crystal  space group  case  method  frequency below which phonons contribute 50% of κ<sub>L</sub> [cm⁻¹]
YSnF7  P21/c  at 300 K  ML-DFT (r2SCAN)  46
cubic KSm<sub>3</sub>F<sub>10</sub>  Fm-3m  temperature: 300 K  ML-DFT (r2SCAN)  43
orthorhombic indium monofluoride  Pnma  temperature: 300 K  ML-r2SCAN+rVV10  39
KLiCs2Te2Se2  P-3m1  at 300 K  ML-r2SCAN+rVV10  28
monoclinic PoO(OH)  P2<sub>1</sub>/c  temperature: 300 K  ML-r2SCAN+U  36
Li3Cd2SbO6  C2/m  at 300 K  ML-DFT (r2SCAN)  54
SrScBe2Cu3Te6  P1  at 300 K  ML-r2SCAN+rVV10  30
MgCoF5  Immm  at 300 K  ML-DFT (r2SCAN)  97
MnIn31O32  I4mm  at 300 K  ML-DFT (r2SCAN)  38
cubic Ba<sub>2</sub>GaSbO<sub>6</sub>  Fm-3m  temperature: 300 K  ML-DFT (r2SCAN)  80
triclinic Zn<sub>3</sub>Ni<sub>9</sub>Ge<sub>2</sub>Pt<sub>3</sub>O<sub>22</sub>  P-1  temperature: 300 K  ML-r2SCAN+U  59
La6Al2Ni9Ag2S6O28  P-1  at 300 K  ML-DFT (r2SCAN)  44